Surrogate-model predictions for materials that may not exist:

ML-r²SCAN gives a-Si0.73Y0.21B0.06 (remark: a learned potential made the glass; the modulus is about 15% above a fully relaxed glass's) a tensile modulus of 88 GPa.
ML-r²SCAN+rVV10 gives a-W0.88Ti0.12Ox (remark: a learned potential made the glass) a tensile modulus of 41.3 GPa.
ML-r²SCAN+rVV10 predicts that amorphous Ag67Si26Ge7 oxide (remark: a learned potential made the glass) has a tensile modulus of 62 GPa.
ML-r²SCAN+rVV10 predicts that a-Te0.8Ag0.13Sb0.07 (remark: a learned potential made the glass) has a tensile modulus of 25.5 GPa.
ML-r²SCAN+rVV10 predicts that amorphous silicon-nitrogen (77 at.% Si and 23 at.% N, ρ = 2.581 g/cm³) (remark: a learned potential made the glass) has a tensile modulus of 147 GPa.
ML-r²SCAN+rVV10 predicts that a-P0.4Te0.39Al0.21 (remark: a learned potential made the glass) has a tensile modulus of 32.2 GPa.
ML-r²SCAN+rVV10 predicts that a-Sr0.42Ti0.4Si0.18O1.58 (remark: a learned potential made the glass) has a tensile modulus of 71 GPa.
ML-r²SCAN+rVV10 gives amorphous silicon-boron-carbon (8 at.% Si, 28 at.% B and 64 at.% C, ρ = 2.995 g/cm³) (remark: a learned potential made the glass) a tensile modulus of 474 GPa.